Predictions of a model fitted to DFT for possibly hypothetical materials (not simulated directly).

With an ML model of the study of a defect (r²SCAN, against HSE06's band edges), we obtain for Rh at an interstitial site in TiZrO$_{4}$ (No. 1) (remark: further charges may be stable) a ΔH$_{f}$ of the defect at E$_{F}$ = E$_{VBM}$ + E$_{g}$/2 in its most favorable growth limit of 2.33 eV.

Calculations on F on O's site in Cs5BiMo4O16 (C2/c) (in the growth that favours it most) with ML-r²SCAN with HSE06 band edges (remark: further charges may be stable) yield a formation energy with the Fermi level at midgap of 0.20 eV.

Calculations on Ra vacancy in RaMg(CO3)2 (R-3c) (in the growth that favours it most) with ML-r²SCAN with HSE06 band edges (remark: further charges may be stable) yield a formation energy with the Fermi level at midgap of -0.38 eV.

With an ML model of the study of a defect (r²SCAN, against HSE06's band edges, with one trapped carrier's self-interaction removed), we obtain for substitutional Mg on the Y site in Y$_{2}$Ge$_{2}$O$_{7}$ (No. 227) (remark: further charges may be stable) a ΔH$_{f}$ of the defect at E$_{F}$ = E$_{VBM}$ + E$_{g}$/2 in its most favorable growth limit of 0.07 eV.

Calculations on H at an interstitial site in Cd$_{3}$As$_{2}$O$_{8}$ (No. 14) (in the growth regime where the defect forms most readily) with ML-r²SCAN with HSE06 band edges (remark: further charges may be stable) yield a formation energy with the Fermi level at midgap of -0.45 eV.

Calculations on La at an interstitial site in Nb$_{2}$Se$_{5}$ (No. 12) (in the growth regime where the defect forms most readily) with ML-r²SCAN with HSE06 band edges (remark: further charges may be stable) yield a formation energy with the Fermi level at midgap of 2.58 eV.

Calculations on H at an interstitial site in Cd$_{3}$MgO$_{4}$ (No. 215) with an ML model of the study of a defect (r²SCAN, against HSE06's band edges) (remark: further charges may be stable) yield a ΔH$_{f}$ of the defect at E$_{F}$ = E$_{VBM}$ + E$_{g}$/2 in its most favorable growth limit of -0.47 eV.

Calculations on substitutional Sb on the Sn site in Sn$_{3}$Sr$_{2}$O$_{8}$ (No. 12) (in the growth regime where the defect forms most readily) with ML-r²SCAN with HSE06 band edges (remark: further charges may be stable) yield a formation energy with the Fermi level at midgap of -1.01 eV.